Estimates for ideal, clean interfaces

Fm-3m Rh(100)/I4/mmm PbF4(001) | ML-r²SCAN+rVV10 (remark: this method failed a lab check: work of separation) | work per unit area to separate the interface into two free surfaces 2.11 J/m2
P4/mmm TaRu(111)/P4/mmm NbIr(100) | ML-r²SCAN+rVV10 | work per unit area to separate the interface into two free surfaces 6.09 J/m2